Machine-learning estimates for possibly hypothetical materials.

Crystal; Symmetry; Method; Valence-band hole effective mass [m₀]
InHSe; C2/m; ML-r²SCAN+rVV10; 0.96
Si40H28N2RuO6; P-1; ML-r²SCAN+rVV10; 3.5
LaZr2ScAg2Te8; Imma; ML-r²SCAN+rVV10; 0.38
RbAgPuCl5; C2/c; ML-r²SCAN+U+rVV10; 16.9
Ba3Ga10O17Br2; C2/c; ML-r2SCAN meta-GGA; 7.4
Rb4Te3S3; P1; ML-r²SCAN+rVV10; 2.01
ScS3; P21/m; ML-r²SCAN+rVV10; 1.00
Rb2CaNpS4; P2/m; ML-r²SCAN+rVV10; 2.06